Estimates, from a fitted model

For each compound: ML-estimated atomic volume Ω [Å³]; ML-estimated linear thermal expansion coefficient [10⁻⁶/K]; ML-estimated Young's modulus E [GPa]; ML-estimated thermal conductivity κ [W/(m K)]; ML-estimated melting point [K]
AlCoP5S15 = 23.5, 14.1, 30.2, 2.29, 830
Cu0.864Ag0.096InTe2 (I-42d) = 30.0, 8.9, 50.1, 2.74, 1000
SnH8Ga5SOCl3 = 17.59, 24.3, 19.2, 1.15, 430
Rb3Au2Br9 = 34.1, 40.8, 14.8, 0.456, 630
MnB3H7BrN4O4 = 10.73, 17.6, 42.1, 2.29, 720
TbRh2Ge1.5Si0.5 = 16.88, 10.8, 192, 16.7, 1900
La2TeCl6O26 = 14.64, 26.3, 34.7, 1.73, 540
Ba2SrFe2CuF14 = 13.93, 15.4, 64, 1.43, 1100
SrZr7H5NO5 = 11.98, 9.5, 183, 16.0, 1900
Ba2BTaO6 = 14.49, 8.6, 133, 2.61, 2100
Ba2NaIn2I4Cl7 = 33.4, 26.5, 21.2, 0.463, 740
Na4Te4Ge = 31.7, 28.2, 19.3, 0.77, 840
Al2B8Cl3NaO18Sr4 = 12.76, 13.7, 94, 2.39, 1500
RbCaP4Ru4 = 18.79, 14.5, 117, 16.5, 1700
Ta2H15N6Br7 = 14.66, 30.5, 21.0, 1.22, 540
Li6Sn2Te7 (C2/c, monoclinic) = 29.6, 18.2, 22.5, 1.59, 890